Values estimated by a neural network for materials that may not exist (not calculations).

Calculations on Ca2PoI2 in I4/mmm, no. 139 with ML-r2SCAN shifted to the HSE06 gap yield a double refraction at long wavelengths of 0.075.
Calculations on Li6BaK4Cs2F14 in Cm, no. 8 with ML-r2SCAN shifted to the HSE06 gap yield a double refraction at long wavelengths of 0.0038.
Calculations on LuZnBaSbO6 in C2, no. 5 with ML-r2SCAN shifted to the HSE06 gap+SOC yield a double refraction at long wavelengths of 0.032.
Calculations on PtAgAsS2 in Cmc21, no. 36 with ML-r2SCAN shifted to the HSE06 gap yield a double refraction at long wavelengths of 0.185.
With ML-r2SCAN+rVV10 shifted to the HSE06 gap, we obtain for H32C27N2O5 in P-1 a double refraction at long wavelengths of 0.265.
Calculations on PrTlTe4 in P4/nbm, no. 125 with ML-r2SCAN+rVV10 shifted to the HSE06 gap yield a double refraction at long wavelengths of 0.56.
Calculations on CaCrCo3PbS8 in R-3m with ML-r2SCAN shifted to the HSE06 gap yield a double refraction at long wavelengths of 0.204.
Calculations on Bi2CaO4 in I41, no. 80 with ML-r2SCAN shifted to the HSE06 gap yield a double refraction at long wavelengths of 0.069.
With ML-r2SCAN+U shifted to the HSE06 gap, we obtain for CrNaP2O7 in P21, no. 4 a double refraction at long wavelengths of 0.0265.
Calculations on TlRbCl4 in I41/a, no. 88 with ML-r2SCAN+rVV10 shifted to the HSE06 gap yield a double refraction at long wavelengths of 0.0197.
Calculations on CsCaPSe4 in P21/m with ML-r2SCAN+rVV10 shifted to the HSE06 gap yield a double refraction at long wavelengths of 0.069.
With ML-r2SCAN+rVV10 shifted to the HSE06 gap, we obtain for ZnCd3Cl8 in R-3m, no. 166 a double refraction at long wavelengths of 0.043.
Calculations on CrH2F2 in C2/m, no. 12 with ML-r2SCAN+U+rVV10 shifted to the HSE06 gap yield a double refraction at long wavelengths of 0.044.
Calculations on Fe4MgTeN6O24 in P63/m, no. 176 with ML-r2SCAN+U shifted to the HSE06 gap yield a double refraction at long wavelengths of 0.076.
Calculations on InKRb2Br4 in P2/m, no. 10 with ML-r2SCAN+rVV10 shifted to the HSE06 gap yield a double refraction at long wavelengths of 0.0065.
With ML-r2SCAN+rVV10 shifted to the HSE06 gap, we obtain for AgPbBF6 in P1, no. 1 a double refraction at long wavelengths of 0.036.
Calculations on CrYS3 in R3c, no. 161 with ML-r2SCAN shifted to the HSE06 gap yield a double refraction at long wavelengths of 0.047.
With ML-r2SCAN+rVV10 shifted to the HSE06 gap, we obtain for Ca5Ge15Se8S12 in P-1, no. 2 a double refraction at long wavelengths of 0.27.
Calculations on MgCdO2 in Pna21 with ML-r2SCAN shifted to the HSE06 gap yield a double refraction at long wavelengths of 0.0141.
Calculations on RaH21Au2C12Br3 in P41, no. 76 with ML-r2SCAN+rVV10 shifted to the HSE06 gap yield a double refraction at long wavelengths of 0.057.
Calculations on NdCsP4O12 in Imm2, no. 44 with ML-r2SCAN shifted to the HSE06 gap yield a double refraction at long wavelengths of 0.0133.
Calculations on CeBaRb2Se4 in P2/m, no. 10 with ML-r2SCAN+rVV10 shifted to the HSE06 gap yield a double refraction at long wavelengths of 0.215.
With ML-r2SCAN+rVV10 shifted to the HSE06 gap, we obtain for KH2 in C2/m a double refraction at long wavelengths of 0.115.
With ML-r2SCAN+U shifted to the HSE06 gap, we obtain for PNb6O11 in Cmc21, no. 36 a double refraction at long wavelengths of 0.49.